W2FeC2 (Immm), (001) surface
functional: ML-r2SCAN
adsorption energy of H2O by r2SCAN: -0.7 eV

NaMgHf3N5 (Cm), Mg-on-Na antisite
functional: ML-r2SCAN with HSE06 band edges
remark: further charges may be stable
transition level above valence band (+1/0): 2.3 eV

Zr3Al5Fe (P4/mmm)
functional: ML-r2SCAN
bulk modulus: 114 GPa

La2TiAg9 (P4/mmm), (110) slab
functional: ML-r2SCAN
work function: 3.6 eV

KTl3Br4 (Cmmm)
functional: ML-r2SCAN+rVV10
hole mass: 0.5 m_e

Al (Fm-3m), dilute Zr solute
functional: ML-r2SCAN
heat of solution from its element: -1.3 eV

Be2GeSiAs4 (I-4), Ce-on-Ge substitution
functional: ML-r2SCAN with HSE06 band edges
remark: further charges may be stable
transition level above valence band (0/-1): 0.7 eV

MnSi4 (P-43m), Si and Mn on each other's sites, charge: 0
functional: ML-r2SCAN
energy to exchange two nearby atoms: 2.6 eV

K2RuBr4I2 (C2/m)
functional: ML-r2SCAN+rVV10
mean electron effective mass: 6 electron masses

GaVO4 (I-4)
functional: ML-r2SCAN
shear modulus: 9 GPa

HfN (100) contact to single-layer InSe
functional: ML-r2SCAN+rVV10
unrelaxed work of separation: 2.2 J/m²

MgGe2 (Fddd), Ge migration by the interstitial mechanism, path: the easiest
functional: ML-r2SCAN on a learned potential's paths
migration barrier: 0.1 eV

GaV3O8 (P-1), (10-2) slab, from the bulk band edges
functional: ML-HSE06
ionization potential: 7.5 eV

Ag(001) on BeO(10−10) (wurtzite structure)
functional: ML-r2SCAN+rVV10 with HSE06 band edges
electron barrier: 5.1 eV

amorphous Si0.66Mg0.34OxNy (N/(N+O) = 0.26)
functional: ML-r2SCAN+rVV10
remark: a learned potential made the glass
Young's modulus: 121 GPa

SrGd2Mo4O16 (C2/c)
functional: ML-HSE06
predicted band gap: 4.8 eV